Estimates, from a fitted model

For each compound: ML-estimated volume per atom [Å³]; ML-estimated thermal conductivity [W/(cm K)]; ML-estimated melting temperature [K]; ML-estimated modulus of compression [GPa]; ML-estimated highest phonon frequency [meV]
PMo₂O₈: 13.0, 0.052, 982, 45, 139
CrNa₅H₂S₄: 19.5, 0.0153, 888, 27, 170
yttrium aluminum gold silicide Y₂Al₆AuSi₄: 19.7, 0.263, 1302, 90, 50.4
NaLi₂BNb₂O₈: 11.1, 0.0155, 1322, 90, 146
GdLiSrSi₃O₉: 12.6, 0.0195, 1714, 100, 132
Ta2H4MnSO4: 11.1, 0.0192, 1026, 66, 276
CuAsSe3F6: 17.0, 0.0112, 522, 22, 74.5
Sr3Ca2Ge4: 29, 0.0160, 1465, 43, 28.1